Estimated by a model fitted to DFT

We ran ML-predicted r²SCAN+rVV10 on Im-3m Mo(100) on F-43m AlSb(110) (remark: this method failed a lab check: work of separation) and found that its work of separation is 3.01 J/m².
We ran ML-predicted r²SCAN+rVV10 on the Sc5Si3(10-10)/La3TaO7(001) interface (remark: this method failed a lab check: work of separation) and found that its work of separation is 2.14 J/m².
We ran ML-predicted r²SCAN+rVV10 on the Nb3Te(111)/SnSe2(0001) interface (remark: this method failed a lab check: work of separation) and found that its work of separation is 3.18 J/m².
When the LaBi(100)/Au(111) interface is calculated with ML-predicted r²SCAN+rVV10, the work of separation is 1.55 J/m².
We ran ML-predicted r²SCAN+rVV10 on the Hf5Te4(100)/Sb2Te(0001) interface and found that its work of separation is 0.4 J/m².
We ran ML-predicted r²SCAN+rVV10 on the CuTe(001)/CuAl(11-2) interface and found that its work of separation is 0.8 J/m².
We ran ML-predicted r²SCAN+rVV10 on the NiSi2(110)/ScPd3(111) interface and found that its work of separation is 3.36 J/m².
We ran ML-predicted r²SCAN+rVV10 on I4/m Ta4N5(100) on Fm-3m TaC(100) and found that its work of separation is 2.34 J/m².
When the Rb2Se(110)/PtO2(010) interface is calculated with ML-predicted r²SCAN+rVV10, the work of separation is 1.14 J/m².
We ran ML-predicted r²SCAN+rVV10 on the Ti3AlC(110)/CaPtF6(01-12) interface (remark: this method failed a lab check: work of separation) and found that its work of separation is 5.78 J/m².
When the Ir2P(110)/AlAs(100) interface is calculated with ML-predicted r²SCAN+rVV10 (remark: this method failed a lab check: work of separation), the work of separation is 2.77 J/m².
We ran ML-predicted r²SCAN+rVV10 on the cubic ZnS(110)/Gd2Sn2O7(110) interface and found that its work of separation is 0.77 J/m².
We ran ML-predicted r²SCAN+rVV10 on the KI(110)/K2S3(010) interface and found that its work of separation is 0.28 J/m².
When the Pd(111)/Nb3Te(111) interface is calculated with ML-predicted r²SCAN+rVV10, the work of separation is 4.51 J/m².
When the Re(10-10)/LaCuO2(11-20) interface is calculated with ML-predicted r²SCAN+rVV10 (remark: this method failed a lab check: work of separation), the work of separation is 1.54 J/m².
We ran ML-predicted r²SCAN+rVV10 on the hexagonal ZnS(10-10) [4H polytype]/BaZnF4(010) interface and found that its work of separation is 0.48 J/m².